Machine-learned estimates follow: all values approximate what the named method would give, and none is a calculation or measurement. Some random noise has been added.

Here the binding energy of the complex (neutral pair from neutral constituents, positive means attraction) for the (Sc(Si)–Cl(i)) defect complex in diamond cubic Si (Fd-3m, no. 227) is given by surrogate DFT-HSE06 as about 2.01 eV.
The short answer is that the surrogate DFT-r2SCAN segregation energy (dopant energy at the best interface site minus that inside the semiconductor) for an interface between TiB2 (AlB2 type) and Si(111) containing the Te-on-Si substitution (remark: an idealized interface) is -1.8 eV.
We consider a selenium dopant on an oxygen site paired with a barium dopant on an aluminum site in corundum (Al$_{2}$O$_{3}$), for which the surrogate DFT-HSE06 binding energy (positive if they attract) (between neutral defects) is about 0.7 eV.
For the segregation energy (best interface site versus semiconductor bulk, negative values favour pile-up) of the SrSi/SiGe(110) heterointerface hosting one Mn atom in an interstitial position (remark: an idealized interface), surrogate DFT-r2SCAN yields -1.3 eV.
Next is an interface between amorphous Al0.6Nd0.4O1.5 and Si(001) containing Zn occupying one Si site (remark: an idealized interface; a learned potential made the glass), where surrogate DFT-r2SCAN puts the bulk-to-interface transfer energy (dopant energy at the best interface site minus that in the semiconductor) at 0.0 eV.
The segregation energy (energy change on moving the dopant from inside the semiconductor to its most stable interface site) for interstitial Pt at the buried interface of Hf3Ge2 (U3Si2 type)-covered Ge(110) (remark: an idealized interface), according to surrogate DFT-r2SCAN, is -1.99 eV.
Within the surrogate DFT-HSE06 approximation, the Eb (energy cost of separating the pair) for neutral defects for manganese in an interstitial position next to zirconium replacing germanium (Mn_i–Zr_Ge) in zinc blende SiGe (an ordered alloy) takes the value 0.9 eV.
Property: pairing energy for neutral defects (energy released on pairing); system: Ge-site N paired with Si-site Ga (N_{Ge}–Ga_{Si}) in zinc-blende Si0.5Ge0.5 (alloy in an ordered configuration); surrogate DFT-HSE06 value: 1.7 eV.
When a complex of a Cu interstitial and a H-for-O substitution in alpha-Al2O3 is treated with surrogate DFT-HSE06, the pair binding energy (neutral pair from neutral constituents, > 0 is attractive) is about 4.19 eV.
In surrogate DFT-HSE06, the E_bind (positive = bound) for neutral defects associated with the (O_i + F_i) complex in Ge is 1.3 eV.
In this work, the neutral complex binding energy for La on the Mo sublattice next to Au at a site normally held by Mo in single-layer MoS2 at the surrogate DFT-HSE06 level is about 1.36 eV.
The short answer is that the surrogate DFT-r2SCAN segregation energy (energy change on moving the dopant from inside the semiconductor to its most stable interface site) for In substituting for Si at the interface that SiGe(110) forms with RhSi (FeSi type) (remark: an idealized interface) is about -0.94 eV.
Going by surrogate DFT-r2SCAN, the separation energy per unit area (after relaxation, impurity kept on the side that minimizes the energy) for an interface holding 1.09 ML of Cr between Nb(110) and HfN(110) (remark: not checked against measurements) should be 4.45 J m⁻².
Q: What is the surrogate DFT-HSE06 pairing energy for neutral defects (energy released on pairing) for a nearest-neighbor V_Ti–W_Ti pair in anatase TiO2? A: 3.0 eV.
